Machine-learning estimates, not calculations

We ran ML-estimated r2SCAN+rVV10 on P-3m1 MgO2H2(0001) on P63mc AlN(0001)B and found that its work of separation per unit area is 1.6 J/m2.
We ran ML-estimated r2SCAN+rVV10 on Cmcm ZrSi2(010) on R-3 BaSnF6(10-10) (remark: this method failed a lab check: work of separation) and found that its work of separation per unit area is 2.2 J/m2.
We ran ML-estimated r2SCAN+rVV10 on P63/mmc Hf(10-10) on R-3c GaF3(01-12) (remark: this method failed a lab check: work of separation) and found that its work of separation per unit area is 2.8 J/m2.
We ran ML-estimated r2SCAN+rVV10 on the Rh2O3(010)/NdAlO3(11-20) interface and found that its work of separation per unit area is 2.5 J/m2.